Properties predicted by machine learning for known or invented materials (not simulated directly)

We ran ML-DD-RSH-CAM on a substitutional Si impurity at the Ti site in O16Sn7Ti (space group #71) (remark: further charges may be stable) and found that its acceptor ionization energy (0/−1) is 4.64 eV.